Estimates, from a fitted model

Columns: ML-estimated bulk modulus [gigapascals]; ML-estimated atomic volume Ω [Å³ per atom]; ML-estimated linear thermal expansion coefficient [ppm/K]; ML-estimated Debye temperature θ_D [K]; ML-estimated ΔH_f [eV/atom]
CeAs2 is 73 23.5 13.4 275 -1.14
Zr5Sb3O is 130 19.65 11.0 274 -1.33
Cu0.372Fe0.558O is 150 11.15 7.7 427 -1.39
CsK2La2Sb3 is 23 40.3 21.2 154 -0.87
Zn2In2Te5 is 33 31.5 9.6 181 -0.48
Gd2MgV4O14 is 100 13.39 5.8 400 -2.88
CaZn7Se12 is 48 23.5 11.2 238 -0.76
tetragonal Ca3O4 (P42/mbc, No. 135) is 100 13.81 12.9 537 -2.89
HfGeSe4 is 40 23.9 11.1 210 -0.90
Na4Ge24 is 58 22.2 13.6 283 -0.02
W3CuO10 is 90 12.50 8.2 344 -1.97
IrAsSe is 170 17.36 7.0 351 -0.64
GeO is 40 15.04 15.5 380 -1.41
Cu1.08Mn0.93As0.792P0.198 is 80 14.69 18.6 278 -0.22
CaCo1.76Sn0.392Ge1.568 is 90 17.23 14.1 353 -0.46
BaGeSe2 is 34 29.9 13.6 193 -1.29
Mn2Si0.2Ge0.8O4 is 130 11.90 8.3 482 -2.17
V2Pd is 190 14.05 10.1 374 -0.15
monoclinic Lu2CoSiO6 (P21/c, No. 14) is 180 11.03 9.0 460 -3.17
Na3MnPTiO7 is 80 11.92 14.2 486 -2.60
LiZn2CdF7 is 78 11.79 14.2 356 -2.66
Ge5Te4Se0.25S0.75 is 37 26.2 15.3 215 -0.21
La0.17Sb1.83Te3 is 37 32.4 17.0 170 -0.24
rhombohedral Al6As (R-3m, No. 166) is 74 18.75 14.5 416 -0.10